According to ML-HSE06 on a learned potential's paths, Si migration by the vacancy mechanism in MgRhSi6 (space group R-3) (charge: -1, path: the easiest) has an activation energy for migration of 0.43 eV. According to ML-r2SCAN on a learned potential's paths, migration of the oxygen vacancy in ordered Hf0.75Ti0.25O2 (space group P-1, no. 2) (ion charge: -2, path: the easiest) has an activation energy for migration of 0.77 eV. At the ML-HSE06 on a learned potential's paths level, migration of the tellurium vacancy in SiZrTe4 (space group P-4m2, no. 115) (ion charge: -2, path: the easiest) shows an activation energy for migration of 0.97 eV. At the ML-r2SCAN+rVV10 on a learned potential's paths level, migration of the sulfur vacancy in SrYAsS (space group R3m, no. 160) (path: the easiest) shows an activation energy for migration of 2.49 eV.